Estimates, from a fitted model

compound | ML-estimated C_33 [gigapascals]
Mg0.035Zr0.035Al0.837Ga0.093N | 336
Nb2Ir | 392
ScPd2 [P63/mmc] | 215
K3Cr2I9 | 26.6
Li2CuF4 | 112
Ir0.59Ti0.41O2 | 521
LuRh2Pt2C | 365
CeRu3Br12 | 33.3